# Machine-learning estimates for known or invented materials

Calculations on SnZnP4 (space group P4_1) with ML-HSEsol yield an εs of 14.1. Calculations on Ba3P3N7 (space group P2/c) with ML-DFT (r2SCAN) yield an εs of 12.9. With ML-DFT (r2SCAN), we obtain for YTm3AlRh3O12 (space group Pc) an εs of 17.5. Calculations on CaMoO4 (calcium molybdate) (space group C2/m) with ML-r²SCANh yield an εs of 6.31. Calculations on AcZrVO6 (space group Pna2_1) with ML-PBE0 yield an εs of 36.3. Calculations on GdYTe2O (space group C2/m) with ML-DFT (r2SCAN) yield an εs of 20.3. With ML-DFT (r2SCAN), we obtain for Rb2YTmO4 (space group R-3m) an εs of 14.7. With ML-DFT (r2SCAN), we obtain for RbSOF3 (space group P2_1/c) an εs of 4.99.